KNb2P0.99Te0.01Se10 possesses an ML-estimated band gap of 1.3 electron volts.
AgInMn2Se4 (space group I-4, #82) possesses an ML-estimated band gap of 2.3 electron volts.